Please note that all values here are machine-learned estimates of the indicated method's results, not actual calculations or measurements. Some random noise has been added.

At the surrogate HSE06 level, the pairwise binding energy for the nearest-neighbour configuration of F occupying one O site and Ba at a site normally held by Al in Al2O3 (C2/m) (remark: all defects neutral) is 6.02 eV.
Based on surrogate HSE06, the pair binding energy (energy of the isolated neutral defects minus that of the neutral pair) for a pair of adjacent defects in ZrSiO4 (I41/amd) comprising an interstitial Cl atom and the Mn_i defect is estimated at about 4.41 eV.
Our surrogate HSE06 estimate of the interstitial detachment energy (cost of moving the added interstitial far from the cluster, all species neutral) for an extra B atom between lattice sites held at the Bi2V cluster in Si is about 5.3 eV.
In surrogate r2SCAN+rVV10, the relaxed separation work associated with Zn(0001) on antifluorite-type Li2O(110) with 0.35 ML of F trapped beneath the film (remark: this method failed a lab check: a work of adhesion's change between two substrates) is about 1.5 J/m².
Our surrogate HSE06 estimate of the neutral binding energy (referenced to the two isolated neutral defects, positive if pairing is favoured) for a vacancy left by a missing O atom paired with substitutional Hf on the Mg site at nearest-neighbour distance in MgO (Fm-3m) is about 1.28 eV.
Our surrogate HSE06 estimate of the trap binding energy (last interstitial only, all species neutral, positive if trapped) for the C_i defect added to a single InV defect in silicon is 5.1 eV.
At the surrogate HSE06 level, the neutral-pair binding energy (positive when the pair is more stable than its separate neutral parts) for the Ta_i defect in the first coordination shell of substitutional Te in Ge is 1.2 eV.
This section concerns the Au(111)/C40-type NbSi2(11-21) boundary decorated with 12.1 B atoms per square nanometre (remark: not checked against measurements), whose interfacial work of separation in surrogate r2SCAN is about 1.25 J/m2.
The table lists the surrogate HSE06 neutral-state binding energy for a substitutional Fe atom immediately neighbouring a substitutional Sc atom in Si as 1.57 eV.
Note that the surrogate HSE06 complex binding energy (sum of the two neutral formation energies minus that of the neutral pair) for one C atom in place of a host Si atom with Ta on the Si sublattice as its nearest neighbour in HfSiO4 is 0.90 eV.
For an interstitial Au atom where Tl meets SiGe(001) (remark: an idealized interface), the surrogate r2SCAN bulk-to-interface segregation energy is -2.8 eV.
System: one Fe atom in an interstitial position at the buried interface of ZrGe2-covered SiGe(110) (remark: an idealized interface); functional: surrogate r2SCAN; dopant segregation energy (positive if the dopant prefers the semiconductor interior to every interface site): -1.7 eV.
Method: surrogate r2SCAN; property: interface segregation energy (lowest-energy interface site minus semiconductor bulk site); structure: the La3In (relaxed from COD 1538828)/Si(001) heterointerface hosting one Cr atom in an interstitial position (remark: an idealized interface); value: -1.9 eV.
